Surrogate-model predictions

formula; space group; system; theory; migration barrier [eV]
ZrO2; P42/nmc; Pd migration by the interstitial mechanism, tetragonal, charge 0; ML-predicted r2SCAN; 1.08